Estimates, from a fitted model

Columns: ML-estimated hardness [GPa]; ML-estimated melting point [K]; ML-estimated highest phonon frequency [cm^-1]; ML-estimated average volume per atom [Å³]; ML-estimated Young's modulus [gigapascals]
VBi = 2.1 1311 215 21 94
Nd0.03La0.97N0.94 = 9 2268 310 18.5 157
CaCrGe3 = 4.6 1140 292 18.8 114
S2Pb = 1.6 1021 471 24 63
ErNb2Si1.96As0.04 = 9 2371 435 17.8 229
As0.97P0.03I3 = 0.55 369 239 40 15.7
B0.2In0.8Sb = 3.0 804 498 30 61
Co5SiB2 (I4/mcm) = 12 1542 617 9.4 247
Ni2Fe = 1.5 1661 282 11.3 208
TiMn2Si2 = 12 1825 484 13.0 270
Mn0.84Co0.16NiSb = 4.9 1309 250 16.6 131
Ca0.16Ce0.84B6 = 30 2770 1300 10.1 276
Zn3In10Ag2Hg6Se25 = 1.5 1100 243 27 43.0
CrC2 = 19 1901 1144 8.3 285
Fe0.97P1.791V0.199Ir0.02O4 = 5.1 1074 1134 13.0 76
Hf5Si4 = 12 2583 430 17.5 241
Ti2BSe = 10 2109 610 14.1 232
SrPrAgS3 = 2.3 1533 267 24 76
ScBi5 = 0.8 666 159 30 33.1
Ru0.06Au0.94 = 1.5 1210 164 16.8 83
Ti2Al0.9Sn0.1C = 5.2 2206 642 14.0 259
CaV2FeSO5 = 5.5 1546 818 13.5 106
Y4C = 1.7 1682 378 27 78
Rh0.58Fe0.42Ge = 5.9 1290 289 14.3 174